Rough figures, taken from calculations and perturbed at random

| compound | symmetry | case | method | remark | result |
|---|---|---|---|---|---|
| HfZrO4 | Pc | Sc on Hf's site, an ordered alloy | approximate HSE06 | - | ε(0/-1) referenced to the valence band edge 0.84 eV |
| 4H-SiC | P63mc | substitutional C on the Si site paired with B at a site normally held by Si at nearest-neighbour distance | approximate HSE06 | - | location of ε(0/-1) above the valence band edge 1.07 eV |
| monoclinic HfO2 | P21/c | C_O-Si_Hf pair | approximate HSE06 | - | E(+2/-2) − E_VBM 3.51 eV |
| wurtzite GaN | - | C_N-Li_Ga pair | approximate HSE06 | C_N–Li_Ga(+5) can rearrange into a lower defect; C_N–Li_Ga(+5) may not be converged; C_N–Li_Ga(+3) can rearrange into a lower defect; C_N–Li_Ga can rearrange into a lower defect | energy of the +5/+3 transition above the valence band top 0.45 eV |
| zircon, ZrSiO4 | - | missing O atom | approximate HSE06 | - | ε(0/-1) referenced to the valence band edge 6.26 eV |
| α-Al2O3 | - | substitutional La on the Al site paired with a single Cu interstitial at nearest-neighbour distance | approximate HSE06 | La_Al–Cu_i(+4) may not be converged | +4/+3 charge-state transition energy above the VBM 0.33 eV |
| β-Si3N4 | P63/m | O at a site normally held by N next to the C-on-N substitution | approximate HSE06 | C_N–O_N(-1) has rearranged away from the named sites; the host may rearrange around C_N–O_N(-1) | 0/-1 ionization level above the VBM 4.06 eV |